Machine-learning estimates, not calculations

| Compound | Functional | Work of separation [J/m²] |
|---|---|---|
| P6_3/mmc LaSeF(0001) deposited on F-43m InP(111)B | ML-predicted r2SCAN+rVV10 | 1.3 |
| Pna2_1 MgGeN2(010) deposited on Fdd2 TiP2S6(100) | ML-predicted r2SCAN+rVV10 | 0.4 |